Compound & Theory & Remark & Hole barrier from the first layer into the second [eV] \\
\hline
β-AlGaO$_3$/β-(In$_{0.125}$Ga$_{0.875}$)$_2$O$_3$ heterojunction on β-Al$_{0.75}$Ga$_{1.25}$O$_3$(001) & an ML model of a dielectric-dependent hybrid + SOC & this method failed a lab check & -0.18 \\